To the reader: each result here is what a machine-learned model estimates the named functional would give, not a calculation or measurement. Some random noise has been added.

System: Cu on Ge's site next to interstitial Ag in zinc-blende SiGe (F-43m, an ordered alloy); functional: ML-predicted HSE06; E_b for neutral pair from neutral constituents (isolated defects minus complex): 1.7 eV.
The predicted E_bind for neutral defects (energy released on pairing) for Ba on Si's site next to interstitial Pd in zinc-blende SiGe (F-43m, an ordered alloy), using ML-predicted HSE06, is 2.5 eV.
For a vacant site bordered by three Sb and one As in substitutional positions in germanium, ML-predicted HSE06 gives the total complex binding energy (summed formation energies of the neutral constituents minus that of the neutral cluster) as 6.11 eV.
What does ML-predicted r2SCAN give for the bulk-to-interface segregation energy of interstitial silver at the interface of Ni₃Ge on Si (100) (remark: an idealized interface)? about -0.64 eV.
The ML-predicted HSE06 number for the binding energy (positive if they attract) (between neutral defects) of the vacancy–Hf complex (V(P)–Hf(i)) in zinc-blende indium phosphide is 1.7 eV.
For a W_Ge-C_Si pair in zinc-blende Si0.5Ge0.5 (compositionally ordered alloy), the binding energy of the complex (positive if bound) for neutral defects at the ML-predicted HSE06 level of theory is 1.2 eV.
Estimated segregation energy per dopant atom for a single nitrogen atom replacing Si at the junction of Sr and Si (110) (remark: an idealized interface) (ML-predicted r2SCAN): -3.8 eV.
The ML-predicted HSE06 binding energy of the complex (> 0 is attractive) for neutral defects for the complex formed by a Ni-on-Hf substitution and a Ru interstitial in monoclinic hafnium(IV) oxide (#14) is 5.9 eV.
[ML-predicted r2SCAN] The relaxed separation energy per unit area for a layer of Cu (111) on a substrate of MoB₂ (101̄4) with an amount of chromium equivalent to 0.17 ML sandwiched between them (remark: not checked against measurements) is about 2.7 J m-2.
Estimated segregation energy (negative when the best interface site is more stable than a site inside the semiconductor) for the chromium interstitial at the Pt/Ge (110) interface (remark: an idealized interface) (ML-predicted r2SCAN): -3.0 eV.
When a vacancy whose nearest neighbours include one S and one Mg in silicon-I is treated with ML-predicted HSE06, the total binding energy (fully separated minus clustered, neutral charge states throughout) is 5.5 eV.
[ML-predicted HSE06] The pair binding energy (energy released on pairing) for neutral pair from neutral constituents for a vacancy of O next to As on Al's site in theta-Al2O3 (C2/m) is 3.4 eV.
When the Pb (001)/Pd₂Si (101̄1) interface with 14.1 atoms/nm² of chlorine (remark: this method has passed no lab check, and failed one on pairs that react) is treated with ML-predicted r2SCAN+rVV10, the work of adhesion (energy per area to part the interface into relaxed surfaces, leaving the impurity where the energy is lower) is 1.55 J m-2.
The entry for Zr₅Si₃ on Si (111) with interstitial tantalum at the interface (remark: an idealized interface) records the ML-predicted r2SCAN bulk-to-interface transfer energy (dopant energy at the best interface site minus that in the semiconductor) as -3.1 eV.
